Approximate values: calculated results with some random noise added.

System: interstitial oxygen at the interface of silicon grown on (001)-oriented Si0.75Ge0.25 (1.66×10¹⁴ per cm²) (remark: the alloy is an ordered stand-in; a nearly equal site gives another shift); functional: approximate r2SCAN meta-GGA; band offset shift (Si − Si0.75Ge0.25): 0.0 eV.
For reference, the approximate r2SCAN meta-GGA shift in band alignment of In0.5Al0.5As with respect to InP for Cl as an interstitial at the interface of In0.5Al0.5As on InP(001) (1.43×10¹⁴ per cm²) (remark: a nearly equal site gives another shift) is about -0.06 eV.
The band line-up shift (Si0.5Ge0.5 minus Si) that approximate HSE06 hybrid DFT assigns to N replacing Ge or Si at the interface between Si0.5Ge0.5 and the Si(001) substrate (1.69×10¹⁴ per cm²) (remark: another sort of site lies lower; the alloy is an ordered stand-in) is about 0.0 eV.
For the shift in band alignment of In0.5Ga0.5P with respect to GaAs of Al incorporated on Ga or In sites at the In0.5Ga0.5P/GaAs(001) heterojunction interface (1.56×10¹⁴ per cm²), approximate r2SCAN meta-GGA yields -0.03 eV.
Within the approximate r2SCAN meta-GGA approximation, the band offset shift (Ge − Si) for the Ge/Si(111) heterostructure with an interfacial Ge or Si atom replaced by Sn (1.95×10¹⁴ per cm²) takes the value about -0.01 eV.
For reference, the approximate HSE06 hybrid DFT shift in band alignment of In0.5Al0.5As with respect to In0.5Ga0.5As for Fe replacing Al, Ga or In at the interface of In0.5Al0.5As grown on (001) In0.5Ga0.5As (1.44×10¹⁴ per cm²) is about 0.00 eV.
When Sn replacing Ge or Si at the interface between Si0.5Ge0.5 and the Si(110) substrate (1.19×10¹⁴ per cm²) (remark: the alloy is an ordered stand-in) is treated with approximate HSE06 hybrid DFT, the band line-up shift (Si0.5Ge0.5 minus Si) is about 0.00 eV.
Density functional theory with approximate HSE06 hybrid DFT puts the shift in band alignment of In0.5Al0.5As with respect to InP for an interstitial chlorine atom at the interface of In0.5Al0.5As grown on (001)-oriented InP (1.43×10¹⁴ per cm²) (remark: a nearly equal site gives another shift) at about -0.07 eV.
Based on approximate r2SCAN meta-GGA, the shift in band alignment of AlAs with respect to GaAs for an interstitial hydrogen atom at the interface of AlAs grown on (001)-oriented GaAs (1.56×10¹⁴ per cm²) (remark: a nearly equal site gives another shift) is estimated at about -0.10 eV.
If approximate HSE06 hybrid DFT is used for B incorporated on Ga or In sites at the In0.5Ga0.5As/InP(001) heterojunction interface (1.43×10¹⁴ per cm²), the resulting shift in band alignment of In0.5Ga0.5As with respect to InP is about -0.01 eV.
Based on approximate HSE06 hybrid DFT, the band line-up shift (Si0.75Ge0.25 minus Si) for C in place of Ge or Si at the interface of Si0.75Ge0.25 on Si(110) (1.19×10¹⁴ per cm²) (remark: the alloy is an ordered stand-in) is estimated at 0.0 eV.
When Sn_Ge at the GaAs/Ge(001) heterointerface (1.55×10¹⁴ per cm²) is treated with approximate HSE06 hybrid DFT, the band line-up shift (GaAs minus Ge) is 0.00 eV.
